Estimated by a model fitted to DFT

ML-estimated hybrid DFT (HSE06) predicts that a Ni–Mn defect pair (Ni_{Cd}–Mn_{i}) in cadmium telluride (CdTe) has a binding energy (positive if they attract) (between neutral defects) of 0.17 eV.
surrogate hybrid DFT (HSE06) gives Se on O's site next to Ti on Hf's site in HfSiO4 (I41/amd) a binding energy (positive if they attract) (Se_O(0) + Ti_Hf(-1) → Se_O–Ti_Hf(-1)) of 0.63 eV.
ML-hybrid DFT (HSE06) gives a P–H defect pair (P_{Si}–H_{i}) in α-quartz silicon dioxide a binding energy (positive if they attract) (P_Si(-1) + H_i(-1) → P_Si–H_i(-2)) of 0.09 eV.
surrogate hybrid DFT (HSE06) predicts that Au hopping between interstitial positions in beryllia (BeO) (No. 186) (wurtzite, neutral) has a migration barrier of 0.86 eV.
ML-hybrid DFT (HSE06) gives Mo on Al's site next to Sn on Al's site in alpha-Al2O3 (R-3c) (remark: shallow levels aren't counted) a transition level above valence band (+1/0) of 5.41 eV.
surrogate hybrid DFT (HSE06) gives a Cd–vacancy defect pair (CdC–VSi) in 4H-silicon carbide (remark: shallow levels aren't counted) a transition level above valence band (-2/-3) of 3.05 eV.
ML-hybrid DFT (HSE06) predicts that B on Y's site next to N on O's site in cubic Y2O3 (Ia-3) (remark: shallow levels aren't counted) has a transition level below conduction band (-1/-2) of 0.35 eV.
ML-estimated DFT (r2SCAN) gives Sn hopping between interstitial positions in yttrium trifluoride (YF3) (No. 62) (orthorhombic, +4 charge state) a migration barrier of 2.08 eV.
estimated DFT (r2SCAN) gives Sn hopping between interstitial positions in zirconium dioxide (ZrO2) (No. 137) (tetragonal, neutral) a migration barrier of 1.23 eV.
ML-estimated hybrid DFT (HSE06) predicts that a Mg–Sr defect pair (MgGa–SrGa) in gallium(III) arsenide (GaAs) (remark: shallow levels aren't counted) has a transition level above valence band (0/-1) of 0.28 eV.
ML-predicted hybrid DFT (HSE06) predicts that a C–Sb defect pair (CO–SbIn) in bixbyite indium(III) oxide (No. 206) (remark: shallow levels aren't counted) has a transition level above valence band (+2/+1) of 2.32 eV.
estimated DFT (r2SCAN) predicts that Co hopping between interstitial positions in LAO (LaAlO3) (No. 167) (rhombohedral, +2 charge state) has a migration barrier of 2.37 eV.